At the ML-r2SCAN on a learned potential's paths level, Zr vacancy migration in ScZrGe in P4/nmm (path: the easiest) shows a migration barrier of 1.3 eV. At the ML-HSE06 on a learned potential's paths level, Pd vacancy migration in PdGa2Se4 in I4/m (ion charge: 2, path: the easiest) shows a migration barrier of 1.5 eV.